Values estimated by a neural network for possibly hypothetical materials (not first-principles results).

* amorphous Si63Sc37 oxynitride with 9% N: ML-HSE06 (remark: a learned potential made the glass) estimated band gap (tail states included) 4.81 eV
* non-crystalline Al0.7Si0.24Sr0.06O1.59: ML-HSE06 (remark: a learned potential made the glass) estimated band gap (tail states included) 5.38 eV
* non-crystalline Ge33S41Sb20Se6: ML-r²SCAN+D3 (remark: a learned potential made the glass) estimated band gap (tail states excluded) 1.43 eV
* amorphous Y60Ta28Ge12 oxide: ML-HSE06 (remark: a learned potential made the glass) estimated band gap (tail states included) 5.00 eV